- BaSnO3/KNbO3 on KNbO3(001): an ML model of a dielectric-dependent hybrid+SOC (remark: this method failed a lab check) electron barrier from the first layer into the second -0.25 eV
- Fe₅₉Zr₂₈Si₁₃ amorphous alloy: ML-DFT (r2SCAN) (remark: a learned potential made the glass; the modulus is about 15% above a fully relaxed glass's) Young's modulus 121 GPa